Estimated by a model fitted to DFT

Zr₅Al₃C(0001) on Al(111) was studied in estimated r²SCAN+rVV10, where its work of separation equals 2.76 J/m². Within estimated r²SCAN+rVV10, cubic GaN(100) on Rb₂P₃(111) is found to have a work of separation of 1.18 J/m². P6/mmm FeSn(10-10) on P-4m2 AlGaAs2(100) [zincblende (110)] was studied in estimated r²SCAN+rVV10 (remark: this method failed a lab check: work of separation), where its work of separation equals 1.18 J/m². hexagonal C(0001) on YPt₃(110) was studied in estimated r²SCAN+rVV10, where its work of separation equals 0.79 J/m². Within estimated r²SCAN+rVV10, Ti₂GaC(101̄0) on SnS₂(0001) (remark: this method failed a lab check: work of separation) is found to have a work of separation of 1.38 J/m². Fm-3m Rh(111) on F-43m InSb(111)A was studied in estimated r²SCAN+rVV10 (remark: this method failed a lab check: work of separation), where its work of separation equals 2.76 J/m². Within estimated r²SCAN+rVV10, P-3m1 SnS2(0001) on R-3m RbSmSe2(0001) is found to have a work of separation of 0.36 J/m². Within estimated r²SCAN+rVV10, the AgMg(110)/Si-terminated Mo₃Si(110) interface (remark: this method has passed no lab check, and failed one on pairs that react) is found to have a work of separation of 2.12 J/m². Cmcm YGe(001) on Pnma TiB(101) was studied in estimated r²SCAN+rVV10, where its work of separation equals 2.64 J/m². Within estimated r²SCAN+rVV10, the Be(0001)/Ca-terminated CaSnO₃(010) interface (remark: this method failed a lab check: a work of adhesion's change between two substrates) is found to have a work of separation of 1.48 J/m².